| crystal | space group | theory | plasma frequency [eV] |
|---|---|---|---|
| monoclinic Cu7NiAs2Se8S4 | #8 | ML-r2SCAN meta-GGA | 1.6 |
| La5MgAl3Zn2 | P-3m1 | ML-r2SCAN meta-GGA | 2.3 |
| tetragonal Ba2Pd4In3Ga | #115 | ML-r2SCAN meta-GGA | 4.2 |
| tetragonal La2Ni3CuZn4 | #115 | ML-r2SCAN meta-GGA | 4.3 |
| cubic Mg6In2NF | #225 | ML-r2SCAN+rVV10 | 4.6 |
| monoclinic Y6Sn2SbTe3 | #12 | ML-r2SCAN+rVV10 | 3.0 |
| Eu2CdZn | P4/mmm | ML-r2SCAN+rVV10 | 3.6 |
| tetragonal Cu3In | #139 | ML-r2SCAN meta-GGA | 8.8 |